A fitted model's guesses for materials that may not exist.

an ML model of the study of adsorption in HSE06 (starting from r2SCAN's structures) run on Ti5Ru3(0001) slab (No. 193) finished: adsorption energy of H by HSE06 = -1.12 eV
ML-BEEF-vdW, on RPBE's structures run on δ-Ni3Sb(001) slab finished: adsorption energy of O by BEEF-vdW = 0.78 eV
an ML model of the study of adsorption in HSE06+D4 (starting from r2SCAN's structures) run on Ho4ZnNi4PtRh2(001) slab (No. 10) finished: adsorption energy of N by HSE06+D4 = -0.83 eV
ML-DFT (r2SCAN) run on BaSr6Ca (Pm-3), (210) surface finished: adsorption energy of NH3 by r2SCAN = -0.87 eV
ML-RPBE run on RuB2 (Pnma), (100) surface finished: adsorption energy of O by RPBE = -0.44 eV
an ML model of the study of adsorption in HSE06 (starting from r2SCAN's structures) run on RbFe3Se5 (Fd-3m), (100) surface finished: adsorption energy of H2O by HSE06 = -0.36 eV
ML-RPBE run on TlY3O6(21-31) slab (No. 148) finished: adsorption energy of O by RPBE = 2.12 eV
ML-DFT (r2SCAN) run on Ni2Ge2Si(10-12) slab (No. 164) finished: adsorption energy of H by r2SCAN = -0.14 eV
ML-RPBE run on Cu2InSeS2(130) slab (No. 9) finished: adsorption energy of H by RPBE = -0.41 eV
ML-DFT (r2SCAN) run on AlP(110) slab (No. 216) finished: adsorption energy of Cl by r2SCAN = -0.65 eV
an ML model of the study of adsorption in HSE06 (starting from r2SCAN's structures) run on CoNiPd6(111) slab (No. 123) finished: adsorption energy of O by HSE06 = 0.75 eV
ML-RPBE run on LiYAs2O7(100) slab (No. 5) finished: adsorption energy of O by RPBE = 3.17 eV